Machine-learning estimates, not calculations

| Formula | Functional | Remark | Result |
|---|---|---|---|
| Nb3Sn(100) (Pm-3n) deposited on Ti3AlC(100) (Pm-3m) | ML-r2SCAN+rVV10 | - | ideal work of separation (W_sep) 3.26 J m⁻² |
| TaB(010) (Cmcm) deposited on RuSi(110) (P2_13) | ML-r2SCAN+rVV10 | this method failed a lab check: work of separation | ideal work of separation (W_sep) 5.11 J m⁻² |
| Fm-3m Cu(110) on Fm-3m NdTe(100) | ML-r2SCAN+rVV10 | - | ideal work of separation (W_sep) 1.71 J m⁻² |
| NbC(100) (Fm-3m) deposited on BaMg2As2(10-11) (P-3m1) | ML-r2SCAN+rVV10 | this method failed a lab check: work of separation | ideal work of separation (W_sep) 0.72 J m⁻² |
| NbSi2(10-10) (P6_222) deposited on BeS(100) (F-43m) | ML-r2SCAN+rVV10 | this method failed a lab check: work of separation | ideal work of separation (W_sep) 1.75 J m⁻² |
| Fm-3m ZrB12(110) on Fm-3m GeTe(110) | ML-r2SCAN+rVV10 | this method failed a lab check: work of separation | ideal work of separation (W_sep) 1.69 J m⁻² |
| HfRu(110) (Pm-3m) deposited on V5Si3(110) (I4/mcm) | ML-r2SCAN+rVV10 | - | ideal work of separation (W_sep) 4.42 J m⁻² |
| Ca(111) (Fm-3m) deposited on GaP(111)B (F-43m) | ML-r2SCAN+rVV10 | this method failed a lab check: work of separation | ideal work of separation (W_sep) 2.43 J m⁻² |
| Im-3m Li(100) on R-3c LaAlO3(11-20) | ML-r2SCAN+rVV10 | this method failed a lab check: work of separation | ideal work of separation (W_sep) 1.21 J m⁻² |
| Ti3InN(100) (Pm-3m) deposited on Al(100) (Fm-3m) | ML-r2SCAN+rVV10 | - | ideal work of separation (W_sep) 2.54 J m⁻² |
| PdTe(10-10) (P6_3/mmc) deposited on BaHfN2(001) (P4/nmm) | ML-r2SCAN+rVV10 | this method failed a lab check: work of separation | ideal work of separation (W_sep) 0.88 J m⁻² |
| I4/mmm TiGa3(101) on Immm K2PtS2(011) | ML-r2SCAN+rVV10 | this method failed a lab check: work of separation | ideal work of separation (W_sep) 0.65 J m⁻² |
| P4/mmm K2PtCl4(111) on P63mc AlN(10-10) | ML-r2SCAN+rVV10 | - | ideal work of separation (W_sep) 0.67 J m⁻² |
| ScVO4(110) (I4_1/amd) deposited on CuInO2(01-12) (R-3m) | ML-r2SCAN+rVV10 | - | ideal work of separation (W_sep) 0.86 J m⁻² |
| R32 Ni3Se2(01-12) on P6222 NbSi2(10-10) | ML-r2SCAN+rVV10 | - | ideal work of separation (W_sep) 2.05 J m⁻² |
| TaSi2(0001) (P6_422) deposited on ZrIr3(111) (Pm-3m) | ML-r2SCAN+rVV10 | - | ideal work of separation (W_sep) 5.34 J m⁻² |
| TaC(100) (Fm-3m) deposited on Sr4As2O(001) (I4/mmm) | ML-r2SCAN+rVV10 | this method failed a lab check: work of separation | ideal work of separation (W_sep) 0.84 J m⁻² |
| Cu3NbSe4(110) (P-43m) deposited on NaBr(110) (Fm-3m) | ML-r2SCAN+rVV10 | - | ideal work of separation (W_sep) 0.54 J m⁻² |
| Al(111) (Fm-3m) deposited on CaMg2As2(0001) (P-3m1) | ML-r2SCAN+rVV10 | this method failed a lab check: work of separation | ideal work of separation (W_sep) 0.81 J m⁻² |
| Nb(100) (Im-3m) deposited on V3Sn(100) (Pm-3n) | ML-r2SCAN+rVV10 | - | ideal work of separation (W_sep) 4.13 J m⁻² |
| Ti3AlC2(0001) (P6_3/mmc) deposited on ZnGeP2(101) (I-42d) | ML-r2SCAN+rVV10 | this method failed a lab check: work of separation | ideal work of separation (W_sep) 3.16 J m⁻² |
| Be(0001)/NiGe(111) | ML-r2SCAN+rVV10 | this method has passed no lab check, and failed one on pairs that react | separation work 2.3 J m⁻² |
| RuAl(110)/Hf-ended SrHfO3(010) | ML-r2SCAN+rVV10 | this method failed a lab check: a work of adhesion's change between two substrates | separation work 1.56 J m⁻² |
| MnIr(101) (P4/mmm) deposited on Th(100) (Fm-3m) | ML-r2SCAN+rVV10 | - | ideal work of separation (W_sep) 3.29 J m⁻² |